Bi2 Se4 Sn1 [R-3m] by ML-r²SCAN+rVV10 => hole effective mass 0.36 m0
F5 Rb4 Tl1 [I4] by ML-r²SCAN => hole effective mass 2.47 m0
C16H32Hf2N4 [P-1] by ML-r²SCAN+rVV10 => hole effective mass 7.0 m0
LiAlGeS4 [I-4] by ML-r²SCAN => hole effective mass 1.90 m0
Co1 Ge1 O6 Ru1 [P312] by ML-r²SCAN => hole effective mass 2.64 m0
Ba3 P3 Sc1 [Pnma] by ML-r²SCAN+rVV10 => hole effective mass 2.20 m0
Ac6 O24 Se1 Tl6 W3 [C2] by ML-r²SCAN => hole effective mass 3.6 m0
Cl1 K2 O2 [C2/m] by ML-r²SCAN => hole effective mass 8.3 m0
Ba1 Na4 O16 Ra1 W4 [P-1] by ML-r²SCAN => hole effective mass 14.0 m0
Cu1 In3 Np2 S6 [C2/m] by ML-r²SCAN => hole effective mass 1.03 m0
Gd1 O4 Rb2 Sc1 [P2/m] by ML-r²SCAN+rVV10 => hole effective mass 2.23 m0
V2P2O7 [C2/m] by ML-r²SCAN+U => hole effective mass 21.6 m0